Machine-learning estimates, not calculations

4H-SiC (space group P63mc), B on Si's site next to F on Si's site
functional: ML-estimated HSE06
remark: shallow levels aren't counted
thermodynamic +2/+1 level above the valence band: 0.87 eV

polar orthorhombic HfO2, Cu_Hf-Zr_Hf complex
functional: ML-predicted HSE06
remark: shallow levels aren't counted
-1/-2 level relative to the VBM: 1.81 eV